At the ML-r2SCAN+U and HSE06 level, CuCrTiO4 in #8 shows an ε_∞ of 5.79. At the ML-r2SCAN with HSE06 band edges level, interstitial In in InSe in C2/m (remark: further charges may be stable) shows an acceptor ionization energy (0/-1) of 1.56 eV. At the ML-r2SCAN+U level, Ca10CoCr9O40 in #119 (calculated at 300 K) shows a κ_L (isotopically pure) of 1.72 W m-1 K-1. At the ML-r2SCAN level, a (11-20)-oriented Cs3Bi2Nb3O12 surface in #173 shows an ionization energy of 5.24 eV. At the ML-r2SCAN level, the Ga3Ir–amorphous ZrO2 interface (remark: a learned potential made the glass) shows an unrelaxed work of adhesion of 0.99 J/m². According to ML-r2SCAN, a (1 0 0)-oriented TaAl7 surface in #225 has a surface energy per unit area of 1.14 J/m². According to ML-r2SCAN with HSE06 band edges, interstitial O in Tm3Al5O12 in Pmna (remark: further charges may be stable; 4f levels left out) has an acceptor ionization energy (0/-1) of 3.22 eV. At the ML-r2SCAN+rVV10 level, a film of Au(001) on calcite-structured CaCO3(10−14) (remark: this method failed a lab check) shows a work of separation W_sep of 0.56 J/m². At the ML-r2SCAN+rVV10 level, a-Ni0.37Al0.29Te0.27Sb0.07 (remark: a learned potential made the glass) shows a mass density ρ_m of 5.79 g/cm³. At the ML-r2SCAN level, a (1 0 1)-oriented MnIrIn5 surface in #123 shows a workfunction of 4.04 eV. According to ML-r2SCAN+rVV10, BiTeAsSeS in #122 (remark: without LO-TO splitting) has a highest phonon wavenumber at q = 0 (without LO–TO splitting) of 266 cm-1. According to ML-r2SCAN, ordered YGa1.5Al0.5 in #69 has a plasma frequency ω_p of 4.28 eV. According to ML-r2SCAN+rVV10 with HSE06 band edges, Hf2Si(211) deposited on SrIn2O4(100) (remark: this method failed a lab check) has an electron Schottky barrier of -0.20 eV. According to ML-r2SCAN with HSE06 band edges, SiGe(100) covered by Pd (remark: this method failed a lab check) has an electron Schottky barrier of 0.75 eV. According to ML-r2SCAN+rVV10, PbS(100) covered by Y2MoO6(010), lattice match 2 (remark: this method failed a lab check) has a work of separation W_sep of 0.60 J/m². At the ML-r2SCAN+rVV10 level, amorphous silicon aluminum oxynitride (Si0.53Al0.47O0.775N0.66) (remark: a learned potential made the glass) shows a Young modulus of 177 GPa. According to ML-r2SCAN, DyCoSn2 in #2 (remark: 4f levels left out) has an estimated band gap E_g of 0.00 eV. According to ML-r2SCAN+rVV10, ZrSe2 monolayer supported on TiC(100) has a rigid work of separation of 0.54 J/m². At the ML-r2SCAN+rVV10 level, bilayer PuSe3 (remark: this method failed a lab check) shows an ideal work of separation of 0.347 J/m². At the ML-r2SCAN+U level, CoGaB2O6 in #15 shows an estimated band gap E_g of 2.52 eV. According to ML-r2SCAN+rVV10, Ta2SnS6 in bilayer form (remark: this method failed a lab check) has an ideal work of separation of 0.303 J/m². At the ML-r2SCAN+rVV10 level, a (0 0 1)-oriented Hg2CdTe2Se surface in #44 shows a surface energy per unit area of 0.26 J/m². At the ML-r2SCAN level, TcGaGe in #63 shows a compression modulus of 185 GPa. According to ML-r2SCAN with HSE06's shift, amorphous La86Sc9Zr5 oxide (remark: a learned potential made the glass; this method failed a lab check) has an estimated E_Tauc of 4.96 eV.